Estimated by a model fitted to DFT

ML-estimated r2SCAN predicts that Mo atom at an interstitial site with charge +3 in InGaAs2 [P-4m2] (ordered zinc-blende) has a kinetic barrier to long-range diffusion of 1.22 eV.